Estimated by a model fitted to DFT

With ML-predicted r2SCAN+rVV10, we obtain for hexagonal Sr(0001) covered by orthorhombic LaRh(001) a work of separation of 1.41 J/m².
With ML-predicted r2SCAN+rVV10, we obtain for tetragonal CoGa3(111) covered by cubic LuRh2(111) a work of separation of 3.46 J/m².
With ML-predicted r2SCAN+rVV10, we obtain for trirutile MgTa2O6(101) covered by α-V2C(010) (remark: this method failed a lab check: work of separation) a work of separation of 2.05 J/m².
Calculations on Pm-3m Ca3SnO(100) on Fm-3m LaP(100) with ML-predicted r2SCAN+rVV10 yield a work of separation of 0.91 J/m².
With ML-predicted r2SCAN+rVV10, we obtain for I4/mmm Mn2Au(001) on P63mc ZnO(11-20) (remark: this method failed a lab check: work of separation) a work of separation of 2.19 J/m².
Calculations on marcasite-type OsSb2(110) covered by orthorhombic LaFeO3(100) with ML-predicted r2SCAN+rVV10 yield a work of separation of 0.68 J/m².
Calculations on Au(111) on BeO(10−10) (wurtzite structure) with ML-predicted r2SCAN+rVV10 (remark: this method failed a lab check: a work of adhesion's change between two substrates) yield a work of separation of 0.58 J/m².
With ML-predicted r2SCAN+rVV10, we obtain for Cmcm ScSi(001) on Fm-3m Ac(111) a work of separation of 1.8 J/m².